Predictions of a model fitted to DFT (not simulated directly).

Compound & Functional & Remark & Mean coordination of the cations \\
\hline
Hf$_{27.9}$Mg$_{6.4}$La$_{1.4}$O$_{64.3}$ glass & ML-r2SCAN+rVV10 & a learned potential made the glass & 6.17 \\
Si$_{14.6}$B$_{11.5}$P$_{7.8}$O$_{66}$ glass & ML-r2SCAN+rVV10 & a learned potential made the glass & 3.72 \\
Sn$_{21.1}$In$_{6.4}$Ga$_{5.7}$Y$_{2.5}$O$_{64.2}$ glass & ML-r2SCAN+rVV10 & a learned potential made the glass & 5.72 \\
amorphous Al43Te36Si21 oxynitride with 59% N & ML-r2SCAN+rVV10 & a learned potential made the glass & 4.28 \\
amorphous Ti50Ge31Ta19 oxide & ML-r2SCAN+rVV10 & a learned potential made the glass & 5.07 \\
Si$_{11.7}$Ta$_{10.4}$Zr$_{9.5}$O$_{68.4}$ glass & ML-r2SCAN+rVV10 & a learned potential made the glass & 5.10 \\
Zn$_{30.3}$Ta$_{6.9}$Al$_{6.1}$O$_{56.7}$ glass & ML-r2SCAN+rVV10 & a learned potential made the glass & 4.50 \\
Si$_{23.6}$Al$_{7.9}$P$_{2.7}$O$_{65.8}$ glass & ML-r2SCAN+rVV10 & a learned potential made the glass & 4.02 \\